Estimates, from a fitted model

For each compound: ML-estimated band gap [electron-volts]; ML-estimated temperature of fusion [kelvin]; ML-estimated enthalpy of formation from the elements [eV/atom]; ML-estimated thermal conductivity [W m⁻¹ K⁻¹]; ML-estimated polycrystalline Young's modulus [GPa]
Si2Pb5C2O13 = 3.8 1090 -1.83 1.13 63
Cs0.92Rb0.08O2 = 2.0 708 -0.99 0.85 16.2
Sc0.15In0.85CrB2O6 = 3.5 1832 -2.50 7.3 224
Mn2PdO4 = 1.1 1606 -1.63 4.92 140
Na1.2K0.8SrSb2O7 = 3.6 1530 -2.13 2.18 138
Zr2Na4Si3S12 = 2.6 1182 -1.35 1.21 38.5
Li2LaSe2O12Cl = 5.4 869 -1.51 1.82 62
AlAgP2S6 = 2.8 931 -0.57 1.82 44.7
Rb4Ag9Sb3.99Ge0.01S12 = 2.0 803 -0.50 0.277 24.5
Na2SrGeSe4 = 2.7 1172 -1.25 1.10 36.0
Cu2TeSO7 = 2.7 1016 -1.19 1.79 82
Ba3GaSe7 = 1.9 1283 -1.49 0.70 45.5
ZnGe0.92Sn0.08As2 = 1.1 1084 -0.22 7.2 98
GaP0.99Bi0.01 = 2.2 1612 -0.50 50.0 134
Ba2GdPO6 = 5.7 2087 -3.35 2.50 147
BiOBr0.7I0.3 = 2.0 912 -1.13 0.87 54
tetragonal Sc0.99Eu0.01PO4 (space group I41/amd, no. 141) = 7.1 1847 -3.29 11.4 215
SrEu2S3 = 2.0 2079 -2.47 2.64 84
LaOI0.75Br0.25 = 4.9 1636 -3.14 2.68 55
Al0.75Cr0.25OF = 4.3 1842 -3.43 6.1 235
Cu3NbS3.57Se0.43 = 2.5 1384 -0.70 2.91 65
CsPO2 = 5.2 864 -2.16 1.53 26.8
Sn0.07Hg0.93Se = 0.69 921 -0.24 0.63 37.9
monoclinic ZnGa4Se7 (space group Pc, no. 7) = 2.5 1354 -0.81 2.28 64
monoclinic Gd4Hf3S12 (space group P21/c, no. 14) = 1.6 1802 -2.08 1.16 103
cubic Zn0.64Be0.36Se (space group F-43m, no. 216) = 3.5 1626 -0.90 6.5 90
ZrBeCu4SiS7 = 2.1 1367 -0.86 1.21 88
Fe0.0536Ir0.6164S2 = 1.4 1360 -0.46 8.6 163
Rb2MoS3.95Se0.05 = 2.2 927 -1.05 1.05 17.7
Mn(ClO3)2 = 3.4 396 -0.40 2.68 26.3
LiMg2AlO0.32S3.68 = 4.6 1481 -1.71 2.85 62
Rb2EuSiSe5 = 1.5 1115 -1.34 0.78 28.9